Crystal, Symmetry, System, Functional, E_vac − E_VBM [eV]
La3TaO7, Pnma, "(100) surface, from the bulk band edges", ML-r²SCAN, 4.65
AlGa3NiMoO10, P-1, "(110) surface plane, from the bulk band edges", ML-HSE, 7.82
CsVSe2S, P-1, "(1-21) surface, from the bulk band edges", ML-r²SCAN+rVV10, 5.03
Sr2Cr(PO4)2, P21/c, "(010) surface, from the bulk band edges", ML-r²SCAN+U, 4.22
cesium potassium magnesium fluoride (CsKMgF4), I4mm, "(110) surface plane, from the bulk band edges", ML-r²SCAN, 7.72
BMgTaO5, P21/c, "(10-2) surface plane, from the bulk band edges", ML-HSE, 8.65
strontium bismuth gallium sulfide (Sr2BiGaS5), P21, "(001) surface plane, from the bulk band edges", ML-r²SCAN+rVV10, 5.39
Sr-Ca-Sn compound SrCaSn, Pnma, "(001) surface plane, from the bulk band edges", ML-r²SCAN, 2.57
indium gallium oxide (InGaO3), P63/mmc, "(0001) surface plane, from the bulk band edges", ML-HSE, 8.05
BaGeW3O9, P-6c2, "(11-20) surface plane, from the bulk band edges", ML-HSE, 5.46
actinium nickel oxide (Ac2NiO4), I4/mmm, "(110) surface plane, from the bulk band edges", ML-r²SCAN+U, 4.87
CaMoO3, P21/c, "(11-2) surface, from the bulk band edges", ML-r²SCAN+U, 4.35
Ca3HgTi4O12, P21/m, "(011) surface, from the bulk band edges", ML-HSE, 7.21
actinium zinc tin hydride (AcZnSnH), P3m1, "(10-10) surface plane, from the bulk band edges", ML-HSE, 3.51
CoWO3(BO3), C2/m, "(10-1) surface plane, from the bulk band edges", ML-r²SCAN+U, 7.94
Bi12SiO20, I23, "(100) surface, from the bulk band edges", ML-r²SCAN, 5.48
Ca2Fe5Ge3S3O5, P-3m1, "(0001) surface plane, from the bulk band edges", ML-HSE, 5.60
cesium zinc sulfide (Cs2ZnS3), Pnma, "(101) surface plane, from the bulk band edges", ML-r²SCAN+rVV10, 3.52
Pb4W3Se8S6, P21/c, "(100) surface plane, from the bulk band edges", ML-r²SCAN+rVV10, 5.33
GaPO4 (gallium(III) phosphate), C2/m, "(001) surface plane, from the bulk band edges", ML-HSE, 9.45
Rb2WS4 (rubidium tetrathiotungstate), Pnma, "(001) surface plane, from the bulk band edges", ML-HSE, 5.53
barium manganese chromium fluoride (BaMn2Cr2F12), P-31m, "(0001) surface plane, from the bulk band edges", ML-r²SCAN, 5.41
wolframite nickel tungsten oxide, -, "(110) surface plane, from the bulk band edges", ML-r²SCAN, 8.06
scandium nickel tungsten oxide (Sc2NiWO6), Fm-3m, "(100) surface plane, from the bulk band edges", ML-r²SCAN+U, 3.85
cubic antiperovskite K3OBr, -, "(210) surface plane, from the bulk band edges", ML-HSE, 3.05
CdNb2O6 (cadmium metaniobate), C2/m, "(001) surface plane, from the bulk band edges", ML-HSE, 7.26
CaNbF7, P21/m, "(10-1) surface, from the bulk band edges", ML-r²SCAN, 10.17
β-zinc tetraborate, -, "(100) surface plane, from the bulk band edges", ML-HSE, 11.00
TaTcO2F8, P21/c, "(10-1) surface plane, from the bulk band edges", ML-HSE, 11.30
Ba4Mg(CN2)4F2, P21/c, "(010) surface, from the bulk band edges", ML-HSE, 5.43
PdTeO3, P41, "(210) surface, from the bulk band edges", ML-HSE, 6.13
lutetium rhenium oxide (Lu5Re2O12), C2/m, "(10-2) surface plane, from the bulk band edges", ML-r²SCAN, 4.27